Values estimated by a neural network for real and hypothetical materials.

Within ML-r2SCAN meta-GGA, C and Ti on each other's sites in Ti3CrC in Cmcm (charge: 0) is found to have an E_f (close antisite pair) of 6.42 eV. A single Ti ↔ Si site swap in Ba4Si3TiO12 in I4mm (charge: 0) was studied in ML-r2SCAN meta-GGA, where its E_f (close antisite pair) equals 0.37 eV. A single V ↔ S site swap in Sc6Ge2VS6 in Fm-3m (charge: 0) was studied in ML-r2SCAN meta-GGA, where its E_f (close antisite pair) equals 5.73 eV. Within ML-r2SCAN meta-GGA, a single Pt ↔ Rh site swap in Pt3Rh2Ba8 in C2/m (charge: 0) is found to have an E_f (close antisite pair) of -0.08 eV.